Estimates, from a fitted model

The ML-estimated shear modulus of Cs3B2SbP2 is close to 7.8 GPa.